Machine-learning estimates, not calculations

germanium, F_Ge–P_Ge by ML-hybrid DFT (HSE06) → pairing energy (F_Ge⁻¹ + P_Ge⁺¹ ⇌ (F_Ge–P_Ge)⁰, positive means attraction) 1.27 eV
bixbyite In2O3 (Ia-3), Hf on In's site next to Y on In's site by estimated hybrid DFT (HSE06) → pairing energy (neutral defects, positive means attraction) 0.07 eV
rutile SnO2 (P42/mnm), Mg on Sn's site next to Nb on Sn's site by ML-predicted hybrid DFT (HSE06) → pairing energy (E_F = E_v + E_g/2, positive means attraction) 1.39 eV
h-BN (P63/mmc), C on N's site next to Mn on B's site by ML-estimated hybrid DFT (HSE06) → pairing energy (C_N⁰ + Mn_B⁰ ⇌ (C_N–Mn_B)⁰, positive means attraction) 1.55 eV
gallium(III) nitride, Te_N–Liᵢ by estimated hybrid DFT (HSE06) → pairing energy (neutral defects, positive means attraction) -0.18 eV
gallium(III) arsenide, Ni_Ga–O_As by ML-hybrid DFT (HSE06) → pairing energy (neutral defects, positive means attraction) 1.67 eV
hexagonal lanthana, N_O–Sc_La by ML-estimated hybrid DFT (HSE06) → pairing energy (n-type limit, E_F = E_c, positive means attraction) -0.17 eV
2H-WSe2 (P63/mmc), Nb on W's site next to Si on W's site by ML-predicted hybrid DFT (HSE06) → pairing energy (neutral defects, positive means attraction) 0.07 eV